## FeGePd₂ (Fm3̄m)
ML-r2SCAN meta-GGA results
modulus of elasticity in shear: 23.1 GPa

## BaKO₆RuSr (F4̄3m)
ML-r2SCAN meta-GGA results
modulus of elasticity in shear: 41.7 GPa